# Learned estimates of DFT results for real and hypothetical materials

Task: estimate the ML-HSE result for a Ge<sub>i</sub> center in Ga<sub>4</sub>GeO<sub>4</sub> (space group Cmc2<sub>1</sub>) (remark: further charges may be stable).
Answer: (-/0) level relative to the valence band maximum 2.19 eV